Estimated by a model fitted to DFT

At the ML-r²SCAN+rVV10 level, P4/mmm MnPt(001) on Fd-3m Si(111) (remark: this method failed a lab check: work of separation) shows a work of separation of 3.3 J/m².
At the ML-r²SCAN+rVV10 level, Cr3C(001) deposited on pentaniobium trisilicide (100) shows a work of separation of 5.1 J/m².
According to ML-r²SCAN+rVV10, cadmium oxide (100) deposited on gadolinium tantalate (001) has a work of separation of 1.1 J/m².
According to ML-r²SCAN+rVV10, niobium digermanide (0001) deposited on tantalum disulfide (0001) has a work of separation of 1.3 J/m².
According to ML-r²SCAN+rVV10, SnF3(110) deposited on silver gallium telluride (110) has a work of separation of 0.4 J/m².
At the ML-r²SCAN+rVV10 level, TiGa3(112) deposited on lanthanum fluorosulfide (101) (remark: this method failed a lab check: work of separation) shows a work of separation of 1 J/m².
According to ML-r²SCAN+rVV10, Fm-3m TbTe(100) on Fmmm Cs2P3(111) (remark: this method failed a lab check: work of separation) has a work of separation of 0.4 J/m².
According to ML-r²SCAN+rVV10, Cmcm YSi(001) on Fm-3m Pd(100) has a work of separation of 3.9 J/m².
At the ML-r²SCAN+rVV10 level, Sr2Nb5O9(001) deposited on PtAl(110) shows a work of separation of 2 J/m².
At the ML-r²SCAN+rVV10 level, cobalt aluminide (100) deposited on Zr3Ge(100) shows a work of separation of 5.2 J/m².
At the ML-r²SCAN+rVV10 level, Sc5Ge3(0001) deposited on gadolinium tantalate (010) (remark: this method failed a lab check: work of separation) shows a work of separation of 1.8 J/m².
According to ML-r²SCAN+rVV10, Fm-3m LaS(100) on Pm-3m TbHg(100) has a work of separation of 1.6 J/m².
At the ML-r²SCAN+rVV10 level, LaPd3(111) deposited on TbZn(110) shows a work of separation of 2.5 J/m².
According to ML-r²SCAN+rVV10, HoRh(110) deposited on zirconium monotelluride (10-10) has a work of separation of 1.5 J/m².
At the ML-r²SCAN+rVV10 level, Bi2GeO5(100) deposited on tetragonal hafnium oxide (100) shows a work of separation of 1.9 J/m².
According to ML-r²SCAN+rVV10, sodium(110) deposited on thorium monophosphide (100) has a work of separation of 0.6 J/m².